Surrogate-model predictions

formula, space group, case, functional, remark, result
4H-SiC, -, complex formed by germanium replacing silicon and germanium replacing carbon, estimated DFT-HSE06, -, binding energy (positive if they attract) (Ge_C(+1) + Ge_Si(0) → Ge_C–Ge_Si(+1)) -0.01 eV
monoclinic HfO2, "P21/c, monoclinic", complex formed by the sodium interstitial and fluorine replacing oxygen, surrogate DFT-HSE06, -, binding energy (positive if they attract) (F_O(+1) + Na_i(-1) → F_O–Na_i(0)) 0.69 eV
alpha-Al2O3, "R-3c, rhombohedral", complex formed by zirconium replacing aluminum and arsenic replacing oxygen, surrogate DFT-HSE06, -, binding energy (positive if they attract) (As_O(-1) + Zr_Al(0) → As_O–Zr_Al(-1)) 0.58 eV
monoclinic ZrO2, "P21/c, monoclinic", complex formed by an oxygen interstitial and cadmium replacing zirconium, ML-predicted DFT-HSE06, shallow levels aren't counted, transition level above valence band (0/-2) 1.63 eV